Estimates from a network trained on simulations for known or invented materials

## TaPtC4 (Cmmm, orthorhombic)
ML-HSE results
estimated band gap: 0.00 eV

## NaCl (100)/CuInSe2 (103) interface
ML-r2SCAN+rVV10 with HSE06 band edges results
valence offset (film less substrate): -2.91 eV